Rough figures, taken from calculations and perturbed at random

Calculations on substitutional Ge on the Y site next to an O vacancy in cubic Y₂O₃ with approximate HSE06 yield a transition level below conduction band (+3/+1) of 3.06 eV.
Calculations on C on O's site next to Ca on Al's site in alpha-Al2O3 (R-3c) with approximate HSE06 (remark: the host may rearrange around C_O–Ca_Al(+2)) yield a transition level below conduction band (+2/+1) of 5.6 eV.
Calculations on substitutional N on the C site next to Si on the C site in 4H-SiC with approximate HSE06 (remark: at or just beyond a band edge in HSE06) yield a transition level below conduction band (+2/+1) of 2.35 eV.
Calculations on substitutional F on the O site next to substitutional N on the O site in HfO₂ (Pca2₁) with approximate HSE06 yield a transition level below conduction band (+2/+1) of 4.72 eV.
With approximate HSE06, we obtain for substitutional Cl on the S site next to substitutional Cl on the S site in 2H-MoS₂ (remark: Cl_S–Cl_S(+2) has its parts in two layers) a transition level below conduction band (+2/+1) of 1.36 eV.
Calculations on substitutional Ta on the W site next to a W vacancy in 2H-WS₂ with approximate HSE06 (remark: Ta_W–v_W(-3) may not be converged) yield a transition level below conduction band (-2/-3) of 0 eV.
With approximate HSE06, we obtain for Li on Ga's site next to Li on Ga's site in wurtzite GaN (P63mc) (remark: the host may rearrange around Li_Ga–Li_Ga(0); the host may rearrange around Li_Ga–Li_Ga(-1)) a transition level below conduction band (0/-1) of 2.19 eV.
With approximate HSE06, we obtain for B on Be's site next to a vacancy of Be in wurtzite BeO (P63mc) a transition level below conduction band (+2/+1) of 8.87 eV.